Compound & Space group & Case & Functional & Remark & Result \\
\hline
ZnPdGaAl & P4mm & - & ML-r2SCAN & - & interband ε$_{2}$ at 0.75 eV 44.2 \\
InMg₄PSe₄ & P3m1, no. 156 & Se_P center & ML-r2SCAN+rVV10 with HSE06 band edges & further charges may be stable & charge-state transition level (0/+) under the CBM 0.06 eV \\